Approximate values from a learned model for materials that may not exist (not calculations):

We ran ML-r2SCAN on a learned potential's paths on vacancy-mediated Sn self-diffusion in SnRhMgSc (F-43m, no. 216) (ion charge: 2, path: the easiest) and found that its E_m is 1.25 eV.